Estimates from a network trained on simulations for possibly hypothetical materials.

ML-HSE06 run on Al3 As2 Cu1 Se2 (#115), point defect V_Se (remark: further charges may be stable) finished: E(0/1-) - E_VBM = 1.0 eV
ML-HSE06 run on In1 Si1 Te1 (#166), point defect N_Te (remark: further charges may be stable) finished: E(0/1-) - E_VBM = 0.0 eV
ML-r2SCAN with HSE06 band edges run on Ge1 Pt2 Sn1 Ti2 (#6), point defect V_Ge (remark: further charges may be stable) finished: E(0/1-) - E_VBM = 0.6 eV
ML-r2SCAN+rVV10 with HSE06 band edges run on Sn1 Sr4 Te5 (#12), point defect As_Te (remark: further charges may be stable) finished: E(0/1-) - E_VBM = 0.5 eV
ML-r2SCAN with HSE06 band edges run on Ba2ZnF6 (I4/mmm), S on F's site (remark: further charges may be stable) finished: E(0/1-) - E_VBM = 2.7 eV
ML-r2SCAN with HSE06 band edges run on Cd2 Cu4 Ga2 Ge2 O4 S7 (#15), point defect V_Cu (remark: further charges may be stable) finished: E(0/1-) - E_VBM = 0.2 eV
ML-DD-RSH-CAM run on Al4(P2S6)3 (C2), Se on S's site (remark: further charges may be stable) finished: E(0/1-) - E_VBM = 3.2 eV
ML-HSE06 run on O5 Pb1 Po1 Tc1 (#18), point defect Pb_O (remark: further charges may be stable) finished: E(0/1-) - E_VBM = 1.7 eV
ML-HSE06 run on Mg1 Se1 (#160), point defect Mg_Se (remark: further charges may be stable) finished: E(0/1-) - E_VBM = 3.5 eV
ML-r2SCAN with HSE06 band edges run on CaBi2S4 (Pnma), Ca on Bi's site (remark: further charges may be stable) finished: E(0/1-) - E_VBM = 0.1 eV
ML-HSE06 run on Nb2PS10 (P21212), N on S's site (remark: further charges may be stable) finished: E(0/1-) - E_VBM = 0.9 eV
ML-DD-RSH-CAM run on Ag2 Ba1 F2 S2 Sr1 (#99), point defect V_S (remark: further charges may be stable) finished: E(0/1-) - E_VBM = 3.3 eV
ML-r2SCAN with HSE06 band edges run on Mg2GeS4 (Pnma), Ga on Ge's site (remark: further charges may be stable) finished: E(0/1-) - E_VBM = 0.7 eV
ML-r2SCAN+rVV10 with HSE06 band edges run on Au1 Cl1 (#141), point defect H_i (remark: further charges may be stable) finished: E(0/1-) - E_VBM = 1.1 eV
ML-HSE06 run on B6As (R-3m), N on As's site (remark: further charges may be stable) finished: E(0/1-) - E_VBM = 2.5 eV
ML-DD-RSH-CAM run on Be3 S2 Se1 (#9), point defect V_S (remark: further charges may be stable) finished: E(0/1-) - E_VBM = 3.7 eV
ML-HSE06 run on Ba1 Cu2 O2 (#141), point defect H_i (remark: further charges may be stable) finished: E(0/1-) - E_VBM = 2.0 eV
ML-r2SCAN with HSE06 band edges run on O9 Pb3 Sn2 Zr1 (#25), point defect Nb_Zr (remark: further charges may be stable) finished: E(0/1-) - E_VBM = 3.2 eV
ML-HSE06 run on ZrIrAs (F-43m), interstitial As (remark: further charges may be stable) finished: E(0/1-) - E_VBM = 0.9 eV
ML-HSE06 run on Ba1 F7 Ta1 (#11), point defect F_i (remark: further charges may be stable) finished: E(0/1-) - E_VBM = 2.3 eV
ML-r2SCAN with HSE06 band edges run on Hf2 O5 Se2 Y2 (#139), point defect Mg_Y (remark: further charges may be stable) finished: E(0/1-) - E_VBM = 0.2 eV
ML-HSE06 run on As12 Hg1 Mg5 Si2 Sn4 (#82), point defect Li_Mg (remark: further charges may be stable) finished: E(0/1-) - E_VBM = 0.0 eV
ML-r2SCAN with HSE06 band edges run on C16H32Cl2Ga2N2O2 (P-1), Cl vacancy (remark: further charges may be stable) finished: E(0/1-) - E_VBM = 4.6 eV
ML-HSE06 run on Ga4C2SeS (I-4), C on S's site (remark: further charges may be stable) finished: E(0/1-) - E_VBM = 0.3 eV
ML-r2SCAN with HSE06 band edges run on Ag1 As2 Ga3 Se2 (#115), point defect N_Se (remark: further charges may be stable) finished: E(0/1-) - E_VBM = 0.2 eV
ML-r2SCAN with HSE06 band edges run on Mg1 O3 Si1 (#15), point defect N_O (remark: further charges may be stable) finished: E(0/1-) - E_VBM = 2.6 eV
ML-DD-RSH-CAM run on CuH29C22N2O12 (P1), B on C's site (remark: further charges may be stable) finished: E(0/1-) - E_VBM = 3.6 eV
ML-r2SCAN with HSE06 band edges run on Ga7 N8 Sc1 (#8), point defect Si_N (remark: further charges may be stable) finished: E(0/1-) - E_VBM = 2.1 eV
ML-HSE06 run on Mg1 Te2 (#205), point defect N_Te (remark: further charges may be stable) finished: E(0/1-) - E_VBM = 0.1 eV
ML-r2SCAN with HSE06 band edges run on wurtzite-derived CdGeN2, point defect Yb_Ge (remark: further charges may be stable) finished: E(0/1-) - E_VBM = 1.3 eV
ML-r2SCAN with HSE06 band edges run on Ga5P3Se3 (Pmm2), Mg on Ga's site (remark: further charges may be stable) finished: E(0/1-) - E_VBM = 0.4 eV
ML-r2SCAN with HSE06 band edges run on Ag1 Al1 F6 (#148), point defect Al_F (remark: further charges may be stable) finished: E(0/1-) - E_VBM = 3.2 eV